Surrogate-model predictions

crystal, symmetry, system, functional, remark, result
"SiGe, ordered as zinc blende (the real alloy is random)", -, complex of an interstitial Si atom and C at a site normally held by Si at nearest-neighbour separation, ML-estimated HSE06, -, binding energy (positive if they attract) (C_Si(0) + Si_i(0) → C_Si–Si_i(0)) 1.26 eV
2H-WSe2, P63/mmc, one Al atom in place of a host W atom adjacent to a single Mo atom replacing W, surrogate HSE06, shallow levels aren't counted, transition level for -2/-3 relative to the VBM 1.03 eV
MgO, Fm-3m, "Mn(i) [0], rock-salt", ML-HSE06, -, rate-limiting migration barrier 0.29 eV
monoclinic HfO2, -, nearest-neighbour pair of Be on the Hf sublattice and N substituting for O, ML-predicted HSE06, -, "complex binding energy, Be_Hf(0) + N_O(+2) → Be_Hf–N_O(+2) 4.38 eV"
HfZrO4, Pc, "Be_Hf-V_Hf complex, an ordered alloy", ML-HSE06, shallow levels aren't counted, transition level for 0/-1 relative to the VBM 1.49 eV
wurtzite AlN, P63mc, O_N-Zr_Al complex, ML-HSE06, shallow levels aren't counted, ε(+1/0) referenced to the valence band edge 4.26 eV
α-Al2O3, -, complex of a B_Al substitution and Fe in place of one Al atom, ML-estimated HSE06, -, complex binding energy for total charge 0 0.32 eV
zinc-blende AlAs, -, nearest-neighbor pair of oxygen in place of one arsenic atom and a barium atom occupying an aluminum site, estimated HSE06, -, reaction energy gain for Ba_Al(-1) + O_As(-1) → Ba_Al–O_As(-2) 1.23 eV
diamond-cubic Ge, Fd-3m, vacancy on the Ge sublattice as a nearest neighbour of Ag occupying one Ge site, ML-predicted HSE06, shallow levels aren't counted, (-1/-2) level measured from the valence band maximum 0.46 eV
α-quartz SiO2, -, vacancy of Si next to interstitial Be, estimated HSE06, -, pair binding energy (v_Si(-4) + Be_i(0) → v_Si–Be_i(-4)) 1.92 eV
4H-SiC, -, substitutional chlorine on the carbon sublattice paired with a copper interstitial, ML-HSE06, -, stabilization energy of the pair in Cl_C(+3) + Cu_i(+1) → Cl_C–Cu_i(+4) -1.13 eV
hexagonal La2O3, P-3m1, substitutional Hf on the La sublattice next to interstitial N, ML-estimated HSE06, shallow levels aren't counted, +4/+3 charge-state transition energy above the VBM 1.35 eV
bixbyite In2O3, -, first-neighbour pair formed by the Re-on-In substitution and Mn at an interstitial site, estimated HSE06, -, stabilization energy of the pair in Re_In(+3) + Mn_i(+2) → Re_In–Mn_i(+5) -1.67 eV
rutile GeO2, P42/mnm, nearest-neighbour pair of an interstitial H atom and the Sc-on-Ge substitution, ML-estimated HSE06, -, Fermi-level-dependent binding energy at mid-gap 0.74 eV
β-Ga2O3, -, one N atom in place of a host O atom directly beside the La_Ga substitutional defect, estimated HSE06, shallow levels aren't counted, transition level above valence band (+1/0) 1.9 eV
hexagonal BN, -, W on B's site next to interstitial Be, ML-predicted HSE06, -, binding energy (attraction positive) for W_B(0) + Be_i(0) → W_B–Be_i(0) 1.83 eV
"hafnon, HfSiO4", -, 1NN complex of Mg occupying one Si site with Mg at a site normally held by Si, ML-HSE06, shallow levels aren't counted, transition level below conduction band (+1/0) 6.82 eV
zinc-blende BAs, -, complex of Cl in place of one As atom and a Cl_As substitution, ML-estimated HSE06, -, complex binding energy with E_F at mid-gap 0.43 eV
rutile TiO2, -, O replacing a Ti atom paired with W replacing a Ti atom, ML-HSE06, shallow levels aren't counted, transition level for +2/+1 relative to the VBM 2.47 eV
rhombohedral LaAlO3, -, Hf_Al-Sc_La complex, ML-predicted HSE06, -, binding energy of the pair in charge state +2 0.08 eV
molybdenite (molybdenum disulphide), P6₃/mmc, vanadium interstitial adjacent to Li on the Mo site, ML-estimated HSE06, -, pairing energy (> 0 is attractive) for Li(Mo)²⁻ + vanadiumᵢ²⁺ → (Li(Mo)-vanadiumᵢ)⁰ 2.73 eV
LiTaO3, -, "Ag_int, q = 0, rhombohedral", ML-estimated r2SCAN, -, rate-limiting migration barrier 1.29 eV
wurtzite gallium nitride, -, vanadium interstitial defect complexed with calcium incorporated on the gallium sublattice, ML-estimated DFT-HSE06, -, "E_bind (E_F at the VBM, > 0 is attractive) 1.46 eV"
ZnSe, -, "+4 state of interstitial Ti atoms, zinc-blende", ML-predicted r2SCAN, -, activation energy for migration 1.81 eV
ZnTe, -, "Ge_Zn + V_Zn complex in the -2 charge state, zinc-blende", ML-r2SCAN, -, hopping barrier for long-range diffusion 1.54 eV
wurtzite ZnO, P63mc, "extra, interstitial Li atom paired with a Ni_i interstitial", surrogate HSE06, -, binding energy of the neutral pair 0.13 eV
bixbyite Y2O3, -, complex of a Ca_Y substitution and Ti replacing an Y atom, ML-predicted HSE06, -, binding energy of the complex formed via Ca_Y(-1) + Ti_Y(+1) → Ca_Y–Ti_Y(0) 0.45 eV
tetragonal SrTiO3, I4/mcm, substitutional Fe on the Sr sublattice next to a Zr_Sr substitution, estimated HSE06, -, pair binding energy at total charge 0 0.11 eV
"crystalline InGaZnO4, with Ga and Zn ordered in rows", -, one Ge atom in place of a host In atom with Be on the Ga sublattice as its nearest neighbour, estimated HSE06, -, "complex binding energy, Be_Ga(+1) + Ge_In(+1) → Be_Ga–Ge_In(+2) -0.13 eV"
c-elemental silicon, -, complex formed by the beryllium interstitial and the vanadium interstitial, ML-HSE, shallow levels aren't counted, (+/0) level relative to the valence band maximum 1.01 eV
monoclinic ZrO2, P21/c, "nearest-neighbor pair of an extra, interstitial Zr atom and a Li interstitial", estimated HSE06, -, binding energy in the neutral charge state 0.74 eV
sinoite (Si2N2O), -, C on the N site paired with Ca replacing a Si atom, ML-HSE06, -, "binding energy, neutral complex from neutral partners 1 eV"